# ML estimates for real and hypothetical materials (not simulated directly)

When a-Hf0.72Sc0.28O1.86 is calculated with ML-r2SCAN+rVV10 (remark: a learned potential made the glass), the tensile modulus is 147 GPa.
We ran ML-DFT-r2SCAN on Fe4Co3B2 (I41/amd, No. 141) and found that its predicted band-gap energy is 0.0 eV.
We ran ML-DFT-r2SCAN on a dilute Te solute in Pd (Fm-3m) and found that its solution energy referenced to the solute's elemental chemical potential is -0.8 eV.
When Ge5S6 (C2/m) is calculated with ML-DFT-HSE06, the predicted band-gap energy is 1.0 eV.